Machine-learning estimates, not calculations

| Compound | Theory | Work of separation W_sep [J m⁻²] |
|---|---|---|
| SrZn2As2 (0001)/BaAgSb (0001) junction | ML-estimated r2SCAN+rVV10 | 0.56 |
| YB12 (100)/In (110) junction | ML-estimated r2SCAN+rVV10 | 1.97 |
| Pd (111)/TiSi (110) junction | ML-estimated r2SCAN+rVV10 | 4.09 |
| AlB2 (0001)/In (110) junction | ML-estimated r2SCAN+rVV10 | 1.26 |